Output of a DFT surrogate

When Fr₂LiP (No. 63) is calculated with ML-r2SCAN+rVV10, the mean electron effective mass is 0.204 m_e.
We ran ML-r²SCAN on the (111) surface of Pd (Fm-3m) and found that its adsorption energy of OH by r2SCAN is 0.48 eV.
When NiHfTiFe₃ (No. 156) is calculated with ML-r²SCAN, the shear modulus is 76 GPa.
When NaMgMoF₆ (No. 163) is calculated with ML-r2SCAN+U, the bulk modulus is 49.7 GPa.
When amorphous Ge32In17Te51 is calculated with ML-r2SCAN+rVV10 (remark: a learned potential made the glass), the formation energy is -0.07 eV/atom.
We ran ML-r2SCAN+rVV10 with HSE06 band edges on Pd(111) bonded to Ti-terminated CaTiO₃(010) and found that its electron barrier is 1.00 eV.
We ran ML-r²SCAN on Ni₇Ir₁₆Pd (No. 10) and found that its shear modulus is 165 GPa.
We ran ML-r2SCAN, quasi-harmonic to first order on BeRh₂O₄ (No. 62) and found that its mean linear thermal expansion at 300 K by r2SCAN is 4.5 10⁻⁶/K.
We ran ML-HSE06 on a learned potential's paths on migration of the Mn vacancy in Zr₂TiMnSe₄O₄ (No. 14) (ion charge: 1, path: the easiest) and found that its migration barrier is 1.30 eV.
We ran ML-r2SCAN, quasi-harmonic to first order on ordered Ti₆Si₀.₂₅Ge₀.₇₅ (No. 36) and found that its mean linear thermal expansion at 300 K by r2SCAN is 8.5 10⁻⁶/K.
When AlTa deposited on amorphous Al₂O₃ is calculated with ML-r²SCAN (remark: a learned potential made the glass), the unrelaxed work of separation is 1.79 J/m².
When Y₂ScAg (No. 99) is calculated with ML-r²SCAN, the plasma frequency is 2.71 eV.